Machine-learning estimates, not calculations

Formula & Method & Remark & Work of separation (WoS) [J/m2] \\
\hline
LuPd(110)/tetragonal yttrium disilicide (001) interface & estimated r²SCAN+rVV10 & - & 2.4 \\
I41/amd YSi2(101) on Pm-3m SrHg(100) & estimated r²SCAN+rVV10 & - & 1.7 \\
hexagonal cobalt(0001)/zirconium nitride (100) interface & estimated r²SCAN+rVV10 & - & 2.8 \\
titanium nitride (100)/HfPdSn(100) interface & estimated r²SCAN+rVV10 & this method failed a lab check: work of separation & 1.4 \\
yttrium dodecaboride (111)/magnesium(0001) interface & estimated r²SCAN+rVV10 & - & 4.1 \\
hafnium(10-11)/magnesium aluminate (111) interface & estimated r²SCAN+rVV10 & this method failed a lab check: work of separation & 2.9 \\
copper(111)/sodium arsenide (0001) interface & estimated r²SCAN+rVV10 & this method failed a lab check: work of separation & 0.9 \\
divanadium carbide (010)/ScAlN2(110) [wurtzite (10-10)] interface & estimated r²SCAN+rVV10 & this method failed a lab check: work of separation & 3.6 \\
TmTl(111)/cobalt disilicide (110) interface & estimated r²SCAN+rVV10 & - & 2.7 \\
platinum silicide (011)/CoPt(100) interface & estimated r²SCAN+rVV10 & - & 3.4 \\
thallium(10-10)/Y3Ge4(001) interface & estimated r²SCAN+rVV10 & - & 1.2 \\
osmium(0001)/chromia(0001) interface & estimated r²SCAN+rVV10 & this method failed a lab check: work of separation & 2.9 \\
Ti5Te4(110)/niobium pentoxide (100) interface & estimated r²SCAN+rVV10 & this method failed a lab check: work of separation & 0.8 \\
CoPt(001)/sodium(100) interface & estimated r²SCAN+rVV10 & - & 2 \\
niobium arsenide (001)/tantalum(100) interface & estimated r²SCAN+rVV10 & - & 4.6 \\
C2/m NbSb2(001) on I4/mcm TlInSe2(100) & estimated r²SCAN+rVV10 & this method failed a lab check: work of separation & 1.3 \\
LaGa2(10-12)/cubic cesium lead bromide (100) interface & estimated r²SCAN+rVV10 & this method failed a lab check: work of separation & 1.3 \\
chrome carbide (100)/platinum diphosphide (100) interface & estimated r²SCAN+rVV10 & this method failed a lab check: work of separation & 3.6 \\
AlTi4N3(0001)/FeNi3(110) interface & estimated r²SCAN+rVV10 & - & 5.2 \\
Zr3Al3C5(0001)/platinum(110) interface & estimated r²SCAN+rVV10 & - & 4.6 \\
tantalum triselenide (001)/xenon(110) interface & estimated r²SCAN+rVV10 & this method failed a lab check: work of separation & 0.2 \\
Fddd TiSi2(010) on Fm-3m SrF2(110) & estimated r²SCAN+rVV10 & this method failed a lab check: work of separation & 0.6 \\
P21/m TaSe3(10-2) on Pm-3n Mo3Ge(100) & estimated r²SCAN+rVV10 & - & 2.2 \\
strontium selenide (100)/rhombohedral germanium telluride (11-20) interface & estimated r²SCAN+rVV10 & - & 0.4 \\